Estimates for ideal, clean interfaces

Task: estimate the ML-r2SCAN+rVV10 result for P6/mmm YB2(10-10) on P-3m1 BaMg2Bi2(0001) (remark: this method failed a lab check: work of separation).
Answer: work of separation per unit area 2.1 J/m^2

Q: What does ML-r2SCAN+rVV10 give for Zn(0001) (P6$_3$/mmc) grown on HfGeTe$_4$(010) (Cmc2$_1$) (remark: this method failed a lab check: work of separation)?
A: The work of separation per unit area is 0.3 J/m^2.

Task: estimate the ML-r2SCAN+rVV10 result for Pa-3 CuS2(110) on Fm-3m Al(100).
Answer: work of separation per unit area 2.1 J/m^2

Task: estimate the ML-r2SCAN+rVV10 result for Ge(111) (Fd$\bar{3}$m) grown on CaBr$_2$(010) (Pnnm).
Answer: work of separation per unit area 0.5 J/m^2

Task: estimate the ML-r2SCAN+rVV10 result for Na(110) in contact with PdCoO$_2$(01$\bar{1}$1) (remark: this method has passed no lab check, and failed one on pairs that react).
Answer: interface separation energy 1.9 J/m^2

Task: estimate the ML-r2SCAN+rVV10 result for TaB(001) (Cmcm) grown on CaF$_2$(111) (Fm$\bar{3}$m) (remark: this method failed a lab check: work of separation).
Answer: work of separation per unit area 0.9 J/m^2

Task: estimate the ML-r2SCAN+rVV10 result for LiZn(111) (Fd$\bar{3}$m) grown on Li$_2$O(111) (Fm$\bar{3}$m) (remark: this method failed a lab check: work of separation).
Answer: work of separation per unit area 0.6 J/m^2

Q: What does ML-r2SCAN+rVV10 give for TiSi$_2$(001) (Fddd) grown on CuI(111)A (F$\bar{4}$3m) (remark: this method failed a lab check: work of separation)?
A: The work of separation per unit area is 1.1 J/m^2.

Q: What does ML-r2SCAN+rVV10 give for Pd$_4$S(001) (P$\bar{4}$2$_1$c) grown on KBr(100) (Fm$\bar{3}$m) (remark: this method failed a lab check: work of separation)?
A: The work of separation per unit area is 0.6 J/m^2.

Task: estimate the ML-r2SCAN+rVV10 result for CoCr$_2$O$_4$(100) (Fd$\bar{3}$m) grown on PbZrO$_3$(001) (Pbam).
Answer: work of separation per unit area 2 J/m^2

Task: estimate the ML-r2SCAN+rVV10 result for YPO$_4$(110) (I4$_1$/amd) grown on Ag$_2$SO$_4$(001) (Fddd).
Answer: work of separation per unit area 1 J/m^2

Q: What does ML-r2SCAN+rVV10 give for Pmmn Cu3Al(100) on P-1 HfZrO4(101) [baddeleyite (-101)] (remark: this method failed a lab check: work of separation)?
A: The work of separation per unit area is 1.4 J/m^2.